Machine-learning estimates, not calculations

estimated r2SCAN+rVV10 gives MgGeP$_{2}$(100) [I$\bar{4}$2d] covered by IrGe(001) [Pnma] (remark: this method failed a lab check: work of separation) a work of separation (WoS) of 2 J/m².

estimated r2SCAN+rVV10 predicts that LaMg$_{3}$(100) [Fm$\bar{3}$m] covered by ZrB$_{12}$(100) [Fm$\bar{3}$m] has a work of separation (WoS) of 3.3 J/m².

estimated r2SCAN+rVV10 predicts that TiAl(101)/rock salt-type VN(001) (remark: this method has passed no lab check, and failed one on pairs that react) has an interfacial cleavage energy of 2.5 J/m².

estimated r2SCAN+rVV10 gives CuZn(110)/Sr-terminated orthorhombic perovskite-type SrSnO$_{3}$(010) (remark: this method failed a lab check: a work of adhesion's change between two substrates) an interfacial cleavage energy of 0.8 J/m².

estimated r2SCAN+rVV10 predicts that W(110) on Si-ended Mo3Si(110) (A15 structure) (remark: this method has passed no lab check, and failed one on pairs that react) has an interfacial cleavage energy of 4.4 J/m².

estimated r2SCAN+rVV10 gives CaZn$_{2}$P$_{2}$(0001) [P$\bar{3}$m1] covered by AlF$_{3}$(01$\bar{1}$2) [R$\bar{3}$c] a work of separation (WoS) of 0.4 J/m².

estimated r2SCAN+rVV10 predicts that CaSO$_{4}$(001) [Cmcm] covered by AgGaSe$_{2}$(103) [I$\bar{4}$2d] has a work of separation (WoS) of 0.3 J/m².

estimated r2SCAN+rVV10 gives CuBSe$_{2}$(101) [I$\bar{4}$2d] covered by SrCu$_{2}$O$_{2}$(101) [I4$_{1}$/amd] a work of separation (WoS) of 1.3 J/m².

estimated r2SCAN+rVV10 predicts that Cu$_{2}$CdGeTe$_{4}$(103) [I$\bar{4}$2m] covered by CuAl$_{2}$(101) [I4/mcm] (remark: this method failed a lab check: work of separation) has a work of separation (WoS) of 1.4 J/m².

estimated r2SCAN+rVV10 gives Sr(10$\bar{1}$0) [P6$_{3}$/mmc] covered by Al(111) [Fm$\bar{3}$m] a work of separation (WoS) of 1.4 J/m².

estimated r2SCAN+rVV10 predicts that Fm-3m Pb(111) on P63/mmc V2GaC(10-10) has a work of separation (WoS) of 1.3 J/m².

estimated r2SCAN+rVV10 predicts that Pr$_{2}$O$_{3}$(0001) [P$\bar{3}$m1] covered by TmOI(001) [P4/nmm] has a work of separation (WoS) of 0.7 J/m².

estimated r2SCAN+rVV10 predicts that PrMg(100) [Pm$\bar{3}$m] covered by MoO$_{2}$(010) [P2$_{1}$/c] has a work of separation (WoS) of 3.4 J/m².

estimated r2SCAN+rVV10 gives BaMgF$_{4}$(010) [Cmc2$_{1}$] covered by RbTmO$_{2}$(0001) [R$\bar{3}$m] a work of separation (WoS) of 0.3 J/m².

estimated r2SCAN+rVV10 predicts that Fm-3m CoSi2(111) on Fdd2 Au2O3(100) (remark: this method failed a lab check: work of separation) has a work of separation (WoS) of 4 J/m².

estimated r2SCAN+rVV10 gives Ti$_{6}$Ge$_{5}$(010) [Ibam] covered by Pt(100) [Fm$\bar{3}$m] a work of separation (WoS) of 4.9 J/m².

estimated r2SCAN+rVV10 predicts that Al(110) [Fm$\bar{3}$m] covered by Tm(10$\bar{1}$0) [P6$_{3}$/mmc] has a work of separation (WoS) of 2.6 J/m².

estimated r2SCAN+rVV10 predicts that CuAl(11$\bar{2}$) [C2/m] covered by LiGa(110) [Fd$\bar{3}$m] has a work of separation (WoS) of 2 J/m².

estimated r2SCAN+rVV10 predicts that TlSbTe$_{2}$(10$\bar{1}$4) [R$\bar{3}$m] covered by TaB$_{2}$(10$\bar{1}$1) [P6/mmm] (remark: this method failed a lab check: work of separation) has a work of separation (WoS) of 1.2 J/m².

estimated r2SCAN+rVV10 predicts that SrWO$_{4}$(112) [I4$_{1}$/a] covered by KLaO$_{2}$(10$\bar{1}$4) [R$\bar{3}$m] has a work of separation (WoS) of 0.9 J/m².

estimated r2SCAN+rVV10 gives UO$_{2}$F$_{2}$(0001) [R$\bar{3}$m] covered by Nb$_{3}$Te(111) [Pm$\bar{3}$n] (remark: this method failed a lab check: work of separation) a work of separation (WoS) of 2 J/m².

estimated r2SCAN+rVV10 predicts that P4/nmm SnO(001) on P63/mmc LaSeF(10-10) has a work of separation (WoS) of 0.3 J/m².

estimated r2SCAN+rVV10 predicts that GeSb$_{2}$Te$_{4}$(0001) [R$\bar{3}$m] covered by AlSb(111)A [F$\bar{4}$3m] has a work of separation (WoS) of 0.5 J/m².

estimated r2SCAN+rVV10 gives ScNi$_{2}$(111) [Fd$\bar{3}$m] covered by NiB(110) [Cmcm] a work of separation (WoS) of 3.9 J/m².